Machine-learning estimates, not calculations

Q: What does estimated r²SCAN+rVV10 give for HfH2(112) [I4/mmm] grown on IrGe4(10-11) [P3_121]?
A: The work of separation is 2.35 J m-2.

Q: What does estimated r²SCAN+rVV10 give for LaCuOS(001) [P4/nmm] grown on CaTe(100) [Fm-3m]?
A: The work of separation is 0.86 J m-2.